Surrogate-model predictions

ML-predicted r²SCAN+rVV10 predicts that BaNiF$_6$ (11$\bar{2}$0) grown on SnSe (100) (Pnma) has a work of separation of 0.79 J m⁻².

ML-predicted r²SCAN+rVV10 predicts that Fm-3m LiCl(100) on C2/m SrBi2O4(100) has a work of separation of 0.3 J m⁻².

ML-predicted r²SCAN+rVV10 predicts that V(110) on ZrC(110) (rock salt structure) (remark: this method has passed no lab check, and failed one on pairs that react) has a work of separation of 4.99 J m⁻².

ML-predicted r²SCAN+rVV10 gives CuAu$_3$ (100) grown on Ca$_2$Ge (001) (remark: this method failed a lab check: work of separation) a work of separation of 2.3 J m⁻².

ML-predicted r²SCAN+rVV10 predicts that Tm$_2$O$_2$S (0001) grown on Rb$_2$O (111) has a work of separation of 0.45 J m⁻².

ML-predicted r²SCAN+rVV10 gives Im-3m K(111) on Fm-3m Au(111) a work of separation of 1.35 J m⁻².

ML-predicted r²SCAN+rVV10 predicts that Zr$_5$Te$_4$ (100) grown on CoPt (001) has a work of separation of 2.37 J m⁻².

ML-predicted r²SCAN+rVV10 predicts that MnPt (001) grown on KN$_3$ (112) (remark: this method failed a lab check: work of separation) has a work of separation of 0.51 J m⁻².

ML-predicted r²SCAN+rVV10 gives Au (110) grown on MoB$_2$ (01$\bar{1}$2) a work of separation of 2.81 J m⁻².

ML-predicted r²SCAN+rVV10 gives Ca$_4$As$_2$O (001) grown on SrTe (100) a work of separation of 1.06 J m⁻².

ML-predicted r²SCAN+rVV10 predicts that P63/mcm Mn5Ge3(10-10) on Fm-3m PbS(100) (remark: this method failed a lab check: work of separation) has a work of separation of 1.01 J m⁻².

ML-predicted r²SCAN+rVV10 gives LaMg (110) grown on PtAl (110) a work of separation of 3.08 J m⁻².

ML-predicted r²SCAN+rVV10 predicts that PtIn$_2$ (110) grown on Ir$_3$Ge$_7$ (110) has a work of separation of 2.25 J m⁻².

ML-predicted r²SCAN+rVV10 gives BaI$_2$ (100) grown on K$_2$HgO$_2$ (001) a work of separation of 0.18 J m⁻².

ML-predicted r²SCAN+rVV10 gives YB$_4$ (100) grown on CaZn$_2$As$_2$ (0001) (remark: this method failed a lab check: work of separation) a work of separation of 1.77 J m⁻².

ML-predicted r²SCAN+rVV10 predicts that Sc$_5$Ge$_3$ (10$\bar{1}$0) grown on LaMg (110) has a work of separation of 2.08 J m⁻².

ML-predicted r²SCAN+rVV10 predicts that V (110) grown on RhF$_3$ (10$\bar{1}$4) (remark: this method failed a lab check: work of separation) has a work of separation of 5.72 J m⁻².

ML-predicted r²SCAN+rVV10 gives SrTiN$_2$ (001) grown on In$_2$S$_3$ (001) a work of separation of 1.02 J m⁻².

ML-predicted r²SCAN+rVV10 predicts that the ZrO$_2$ (100) (polar orthorhombic hafnia structure)–Zr (0001) interface (remark: this method failed a lab check: a work of adhesion's change between two substrates) has a work of separation of 2.66 J m⁻².

ML-predicted r²SCAN+rVV10 predicts that ThIr$_5$ (10$\bar{1}$0) grown on PrH$_2$ (111) has a work of separation of 3.42 J m⁻².

ML-predicted r²SCAN+rVV10 predicts that NiSi$_2$ (111) grown on ScRh$_3$ (100) has a work of separation of 4.59 J m⁻².

ML-predicted r²SCAN+rVV10 predicts that LaPb$_3$ (100) grown on Sc$_3$InN (110) has a work of separation of 1.62 J m⁻².

ML-predicted r²SCAN+rVV10 gives NdS (100) grown on Ni$_3$S$_2$ (10$\bar{1}$1) a work of separation of 1.91 J m⁻².

ML-predicted r²SCAN+rVV10 gives Tb (10$\bar{1}$0) grown on SrAg$_5$ (10$\bar{1}$0) a work of separation of 2.25 J m⁻².

ML-predicted r²SCAN+rVV10 gives Fe (110) grown on KCl (110) (remark: this method failed a lab check: work of separation) a work of separation of 0.45 J m⁻².

ML-predicted r²SCAN+rVV10 gives Ir (100) grown on Bi$_2$SiO$_5$ (100) (remark: this method failed a lab check: work of separation) a work of separation of 2.38 J m⁻².

ML-predicted r²SCAN+rVV10 predicts that Ir$_3$Ge$_7$ (100) grown on TbTe (100) has a work of separation of 1.46 J m⁻².

ML-predicted r²SCAN+rVV10 gives DyH$_2$ (110) grown on Ag$_2$MoO$_4$ (110) (remark: this method failed a lab check: work of separation) a work of separation of 2.58 J m⁻².

ML-predicted r²SCAN+rVV10 predicts that Pnma YF3(010) on Cmc21 HfGeTe4(010) has a work of separation of 0.21 J m⁻².

ML-predicted r²SCAN+rVV10 gives the Nb-ended NbB$_2$ (0001) (aluminium diboride structure)–Pt (001) interface (remark: this method has passed no lab check, and failed one on pairs that react) a work of separation of 6.86 J m⁻².

ML-predicted r²SCAN+rVV10 predicts that FeRh (111) grown on δ-NbN (100) has a work of separation of 2.64 J m⁻².

ML-predicted r²SCAN+rVV10 predicts that AuZn (110) grown on CaMg$_2$Sb$_2$ (0001) (remark: this method failed a lab check: work of separation) has a work of separation of 1.27 J m⁻².